Surrogate-model predictions

Calculations on C2/m BiSe2(10-1) on I4/mmm PbF4(001) with ML-predicted r2SCAN+rVV10 yield a work of separation of 1.85 J/m².
With ML-predicted r2SCAN+rVV10, we obtain for Ti5Se4(100) on top of Ga2S3(010) (remark: this method failed a lab check: work of separation) a work of separation of 1.02 J/m².
Calculations on Co2MnGa(110) on top of Mg2Si(111) with ML-predicted r2SCAN+rVV10 (remark: this method failed a lab check: work of separation) yield a work of separation of 1.84 J/m².
With ML-predicted r2SCAN+rVV10, we obtain for Fe4N(100) on top of ScB2(11-20) a work of separation of 4.81 J/m².